The numbers that follow are not calculations or measurements: all are machine-learned estimates of what the specified method would give. Some random noise has been added.

Our estimated HSE06 estimate of the pair binding energy (energy of the isolated neutral defects minus that of the neutral pair) for a complex of Mg occupying one Al site and a single Bi atom replacing As at nearest-neighbour separation in zinc-blende AlAs is 0.5 eV.
Property: binding energy; system: the nearest-neighbour configuration of the Li interstitial and C substituting for Te in ZnTe (F-43m) (remark: all defects neutral); estimated HSE06 value: about 1.9 eV.
The estimated HSE06 number for the neutral complex binding energy of substitutional Mo on the Y site adjacent to one Si atom in place of a host O atom in Y2O3 (Ia-3) is about 1.6 eV.
The pair binding strength (energy by which the neutral pair lies below its separate neutral constituents) that estimated HSE06 assigns to Pd at a site normally held by Zr immediately neighbouring Si on the O sublattice in ZrO2 (P21/c) is 4.17 eV.
The defect-pair binding energy (all species neutral, positive for attraction) obtained with estimated HSE06 for a single Cl atom replacing O and the V_O defect in adjacent positions in the litharge-type SnO lattice is about 0.9 eV.
Based on estimated HSE06, the defect-defect binding energy for a single Cr atom replacing W paired with Cl on the Se sublattice at nearest-neighbour distance in monolayer WSe2 (remark: all defects neutral) is estimated at 1.67 eV.
Result for the nearest-neighbour pair of Se substituting for C and substitutional Br on the C site in SiC (P63mc), estimated HSE06 level, neutral-pair binding energy (positive when the pair is more stable than its separate neutral parts): about -0.1 eV.
What does estimated HSE06 give for the defect-defect binding energy of Si substituting for Ge in the first coordination shell of the H_i defect in quartz-type GeO2 (remark: all defects neutral)? 1.12 eV.
The estimated HSE06 functional places the binding energy (cost of moving the two defects far apart, all species neutral) for substitutional Ga on the La site next to a single Si atom replacing O in La2O3 (P-3m1) at 2.0 eV.
The short answer is that the estimated HSE06 association energy (energy released on pairing, with all species neutral) for the Ca_Si substitutional defect immediately neighbouring Bi on the C sublattice in SiC (P63mc) is 2.8 eV.
